Calculated results with some random noise added

Calculations on a carbon dopant on a boron site adjacent to a nitrogen antisite on the boron site in h-BN with approximate hybrid DFT (HSE06) yield a (+1/+2) double donor level above the valence band of 0.46 eV.